These calculated values have been blurred a little, so none is exact.

Our approximate r2SCAN with HSE06 band edges estimate of the hole barrier height for MoB/Cd2SeTe(110) (remark: this method failed its lab check) is about 1.18 eV.
In the approximate HSE06 description of La_Zr-Si_Zr in baddeleyite (zirconia), the E_b (neutral pair from neutral constituents, energy cost of separating the pair) is about 0.4 eV.
For the E_b (neutral pair from neutral constituents, energy cost of separating the pair) of Al_Sn-F_O in rutile tin dioxide (P42/mnm, no. 136), approximate HSE06 yields 3.06 eV.
Density functional theory with approximate HSE06 with spin–orbit coupling puts the energy change on segregation from the bulk for In substituting for Si in plane 3 (site 4, 4 Si neighbors) at the a-Ti0.62Si0.38/Si interface, sample 2 at about -0.9 eV.
We consider Cl_O-Si_Al in alpha-alumina, for which the approximate HSE06 E_b (neutral pair from neutral constituents, energy cost of separating the pair) is 2.3 eV.
If you need the ΔE_m for 3D migration for vanadium migration by the interstitial mechanism in SiC (F-43m, 3C, charge +2, unpaired electrons: 3) (remark: If the spin changes on the way, to 1 unpaired electrons, the barrier in r2SCAN could be as low as 2.49 eV; If the spin changes on the way, to 1 unpaired electrons, the barrier in HSE06 could be as low as 2.58 eV), approximate r²SCAN gives about 2.87 eV.
Note on Mg on Hf's site in HfO2 (Pca21) (remark: the host may rearrange around Mg_Hf(0)): metastable (1−/0) defect level above the top of the valence band with approximate HSE06 is about 1.06 eV.
Here the energy of segregation to the interface from within In0.5Al0.5As for substitutional Si on the Al, Ga or In site at the In0.5Al0.5As/In0.5Ga0.5As(001) heterointerface (incorporated dose: 0.72x10^14 at/cm2) is given by approximate r²SCAN as -0.28 eV.
Turning to F as an interstitial at the interface of In0.25Ga0.75As on GaAs(001) (1.56×10¹⁴ per cm²), the approximate HSE06 partition energy in In0.25Ga0.75As relative to GaAs amounts to about -0.26 eV.
In approximate r²SCAN, the activation barrier for 3D migration (upper bound) associated with Pt migration by the interstitial mechanism in AlN (P63mc, wurtzite, charge 0) is 1.9 eV.
In the case of Ge_i migration in orthorhombic yttrium fluoride (Pnma, no. 62, neutral), the migration barrier height along [0 1 0] from approximate HSE06 is about 0.40 eV.
Approximate r²SCAN | F_O-N_O in alpha-alumina (remark: F_O–N_O(+4) may not be converged; the host may rearrange around F_O–N_O(+4)) | (3+/4+) defect level above the top of the valence band | -0.53 eV
Here the highest solute-jump saddle-point energy E_sp for oxygen-vacancy-assisted migration of oxygen-site carbon in polar orthorhombic hafnium oxide (Pca21, no. 29, neutral) is given by approximate HSE06 as about 1.7 eV.
For wide sample 4 of Si0.5Ge0.5 contacted by amorphous Ti0.50(Si,Ge)0.50 with P substituted for Si at site 3 of plane 5 (coordination: 4 Si), approximate r2SCAN (VASP, unrelaxed) gives the energy change on segregation from the bulk as -0.5 eV.
Going by approximate r2SCAN with HSE06 band edges, the hole barrier height for MoNi4 on Ge(001) (remark: this method failed its lab check) should be 0.23 eV.
